ZnBeTe₂(110) (I-42d) was studied in ML-r2SCAN, where its surface energy per unit area equals 0.37 J/m².

LaRuZn₂(10-1) (P2₁/m) was studied in ML-r2SCAN, where its surface energy per unit area equals 1.02 J/m².

YSbSe₄(20-1) (Cm) was studied in ML-r²SCAN+rVV10, where its surface energy per unit area equals 0.25 J/m².

Mg₄Ga₅(001) (Pmmn) was studied in ML-r²SCAN+rVV10, where its surface energy per unit area equals 0.80 J/m².

Within ML-r2SCAN, the (001) surface of Mn6FeRh (P4/mmm) is found to have a surface energy per unit area of 1.98 J/m².

Within ML-r²SCAN+rVV10, NbCo₂CdP₃(101) (P4/nmm) is found to have a surface energy per unit area of 1.44 J/m².

Ac₃O₄I(100) (P4/mmm) was studied in ML-r2SCAN, where its surface energy per unit area equals 0.69 J/m².

Within ML-PBEsol, RuSiInSn(010) (Pmc2₁) is found to have a surface energy per unit area of 0.81 J/m².

GdVSeSO₈(11-1) (C2) was studied in ML-r2SCAN, where its surface energy per unit area equals 0.50 J/m².

The (10-10) surface of LaAu3Bi3 (P63/m) was studied in ML-r2SCAN, where its surface energy per unit area equals 0.45 J/m².

The (100) surface of NaY(TeO3)2 (Pna21) was studied in ML-r2SCAN, where its surface energy per unit area equals 0.48 J/m².

Dy₂Ni₆C(120) (Pmmm) was studied in ML-r2SCAN, where its surface energy per unit area equals 1.89 J/m².